Estimates, from a fitted model

# ML-estimated fundamental gap [electronvolts]; ML-estimated electronic dielectric constant; ML-estimated formation enthalpy [eV/atom]; ML-estimated Hill shear modulus [GPa]; ML-estimated room-temperature thermal conductivity [W/(m K)]
PrHMoO5 | 3.50, 3.95, -2.49, 31.5, 1.6
Li2ZnGeSe3.97Te0.03 | 2.06, 5.5, -0.89, 16.8, 2.8
Cs0.5Rb1.5ZrCl4Br2 | 3.81, 2.96, -2.14, 7.9, 0.55
In1.2Y0.8BP3O12 | 5.44, 2.73, -2.69, 43.5, 3.1
SrCl1.9Br0.1 | 7.36, 2.87, -2.87, 15.2, 1.5
cubic Cu3NbS3.72Se0.28 (No. 215) | 2.50, 5.7, -0.71, 25.9, 3.3
Sr3B2Ge3O12 | 5.17, 2.99, -2.71, 56, 2.6
Rb2C2H8SeCl2N4 | 3.66, 2.75, -0.51, 6.4, 0.9
GePSe2S | 2.04, 7.6, -0.28, 12.9, 1.9
VZn2SbO6 | 2.86, 3.82, -1.94, 37.4, 2.1
CoCl1.8Br0.2 | 3.78, 3.49, -1.05, 10.9, 2.1
SrGa2Se4 | 2.93, 5.7, -1.23, 20.8, 1.4
Na2Cd3S8Ge2 | 2.87, 4.72, -0.82, 14.0, 1.2
MgCdGeSe4 | 2.30, 6.0, -0.77, 17.4, 1.2
LiSiN6 | 5.16, 3.10, -0.04, 23.6, 4.8
monoclinic ErSr2SbO6 (No. 14) | 4.05, 3.65, -3.05, 77, 2.8
Si0.2Ge0.8Se2 | 2.24, 6.4, -0.40, 13.4, 1.6
triclinic Sr6Ga4B14O33 (No. 2) | 4.93, 2.85, -2.84, 39.9, 2.8
SnP2Se6 (R3) | 1.64, 8.6, -0.21, 11.6, 1.4
NaGaGe2S2O4 | 3.90, 3.44, -1.63, 25.9, 3.1
Pr4Se2.9S0.1N2 | 1.73, 6.9, -2.00, 34.1, 2.1
MgCuTeF | 2.17, 6.3, -1.59, 18.3, 1.7
Ba3Sn1.16Bi1.84Se8 | 1.05, 9.1, -1.20, 19.5, 0.42
CsGe2Br5 | 3.06, 4.44, -1.00, 7.4, 0.43
CaSb | 0.45, 10.2, -1.03, 23.3, 2.1
hexagonal Ca3Al2Si6O18 (No. 192) | 8.27, 2.60, -3.35, 64, 3.3
In1.99Cu0.07Se2.93 | 1.51, 7.0, -0.61, 14.4, 1.5
SrMg5Sb4 | 0.97, 9.7, -0.67, 23.5, 2.6
Ca2CdSeO6 (P21/c) | 3.87, 3.56, -2.13, 51, 2.2
Ba3Gd2TeO9 | 4.26, 4.12, -3.02, 66, 2.3
Cu0.008Zn0.002Bi2O3 | 2.91, 6.0, -1.21, 29.0, 1.2
EuHoCuS3 | 1.92, 6.5, -1.93, 33.6, 1.4